{"formula": "ordered In0.75Ga0.25P", "sg": "P-43m", "case": "iron-on-indium substitution (Fe_In)", "xc": "an ML model of the study of a defect (r2SCAN, against HSE06's band edges)", "remark": "further charges may be stable", "E_f(defect) at EF = (EV + EC)/2 for the most favorable chemical potentials [eV]": 1.47}
{"formula": "Tl2CaMnBr6", "sg": "R-3", "xc": "ML-r2SCAN+U+rVV10", "electron effective mass m* [mₑ]": 0.89}